Estimated by a model fitted to DFT

Compound  Space group  Case  Theory  Migration barrier [eV]
ZrO2  P21/c  migration of interstitial boron, monoclinic, charge -1  estimated HSE06  1.74